Machine-learning estimates (not simulated directly)

With ML-HSE06 hybrid DFT, we obtain for NCH2Cl3 (P21/c, No. 14) a predicted energy gap of 4.82 eV. Calculations on AsBiTe3 (R3m, No. 160) with ML-HSE06 with spin-orbit coupling yield a predicted energy gap of 0.28 eV.